{"formula": "interface of β-Bi1.25In0.25Sc0.5O3 with β-(In0.125Ga0.875)2O3 on a (001) β-Ga2O3 substrate", "xc": "an ML model of a dielectric-dependent hybrid + spin-orbit coupling", "remark": "this method failed a lab check", "valence band offset of β-Bi1.25In0.25Sc0.5O3 with respect to β-In0.25Ga1.75O3 [eV]": 1.08}
{"formula": "interface of barium stannate with La0.5Y0.5Al0.25Sc0.75O3 on a (001) KTa0.25Nb0.75O3 substrate", "xc": "an ML model of a dielectric-dependent hybrid + spin-orbit coupling", "remark": "this method failed a lab check", "valence band offset of BaSnO3 with respect to La0.5Y0.5Al0.25Sc0.75O3 [eV]": -0.71}
{"formula": "KNbO3/SrHf0.75Sn0.25O3 on SrHfO3(001)", "xc": "an ML model of a dielectric-dependent hybrid + spin-orbit coupling", "remark": "this method failed a lab check", "valence band offset of KNbO3 with respect to SrHf0.75Sn0.25O3 [eV]": 0.82}
{"formula": "interface of β-Al1.25In0.25Ga0.5O3 with β-(Al0.375Ga0.625)2O3 on a (−201) β-In0.25Ga1.75O3 substrate", "xc": "an ML model of a dielectric-dependent hybrid + spin-orbit coupling", "remark": "this method failed a lab check", "valence band offset of β-Al1.25In0.25Ga0.5O3 with respect to β-Al0.75Ga1.25O3 [eV]": -0.06}